At the ML-r²SCAN+rVV10 level, CuZn2GaSe4 (P321) shows a B0 of 69 GPa.
According to ML-r²SCAN, Ca8PdAg2 (C2/m) has a B0 of 25.5 GPa.
At the ML-r²SCAN level, Ti2VGa (P4/mmm) shows a B0 of 121 GPa.
At the ML-PBEsol level, VNiP (Pnma) shows a B0 of 231 GPa.
At the ML-r²SCAN level, Zr6RhO2 (P-62m) shows a B0 of 156 GPa.
According to ML-r²SCAN, Ba9Cd6O14 (R-3m) has a B0 of 74 GPa.
At the ML-r²SCAN+rVV10 level, SrAu2F12 (strontium hexafluoroaurate) (C2) shows a B0 of 21.0 GPa.
According to ML-r²SCAN+U, Cs7Rb2V4F24 (Cmcm) has a B0 of 23.9 GPa.
At the ML-r²SCAN level, Cu(IO3)2 (copper iodate) (P3) shows a B0 of 34.9 GPa.
At the ML-r²SCAN+U level, Cu5FeRh6O13 (P3m1) shows a B0 of 185 GPa.
According to ML-r²SCAN, SrAl6Zn3Ag2 (Pnma) has a B0 of 78 GPa.
At the ML-r²SCAN level, Zr6O11(OH)2 (C2/m) shows a B0 of 122 GPa.
According to ML-r²SCAN, NaLaGd6Ce2N10 (P-1) has a B0 of 138 GPa.
According to ML-r²SCAN, Sr4Mn3O7(AsO3) (Amm2) has a B0 of 110 GPa.
According to ML-r²SCAN+rVV10, Ca3Zn6In4Au2S18 (P42_12) has a B0 of 71 GPa.
According to ML-r²SCAN, Sc6Co5Cu (Immm) has a B0 of 98 GPa.
At the ML-r²SCAN+rVV10 level, Ca4TeSe3 (C2/m) shows a B0 of 50.0 GPa.
According to ML-r²SCAN, Sc3TlB5 (R-3m) has a B0 of 135 GPa.
At the ML-r²SCAN level, Ba2SiSb3As3 (P4/nmm) shows a B0 of 41.8 GPa.
According to ML-r²SCAN, FeCoNi10 (C2/m) has a B0 of 216 GPa.
According to ML-r²SCAN, Na6Pd2Zn (R-3m) has a B0 of 19.8 GPa.
According to ML-r²SCAN, La3Ce6In2Ga4 (Cmmm) has a B0 of 46.6 GPa.
According to ML-r²SCAN, MgPd6Pt13Rh2 (P6/mmm) has a B0 of 227 GPa.
At the ML-r²SCAN level, Hf3Ge2P (Ia-3d) shows a B0 of 132 GPa.
According to ML-r²SCAN+rVV10, CuPdSbTe3 (P3) has a B0 of 59 GPa.
According to ML-r²SCAN, Ba3CaAg4 (P4/mmm) has a B0 of 27.3 GPa.
At the ML-r²SCAN level, Rh2PdZn4 (I4/mmm) shows a B0 of 159 GPa.
According to ML-r²SCAN, Ca3Pd2 (P4/mmm) has a B0 of 42.2 GPa.
At the ML-r²SCAN level, Zn8Te6SeS (Pmn2_1) shows a B0 of 54 GPa.
According to ML-r²SCAN, Np12V3Cd3RuO26 (Cmmm) has a B0 of 149 GPa.
At the ML-r²SCAN+rVV10 level, Cd3Po2Te4Pb (Pm) shows a B0 of 30.5 GPa.
At the ML-r²SCAN+D4 level, TlSI (P21/c) shows a B0 of 14.3 GPa.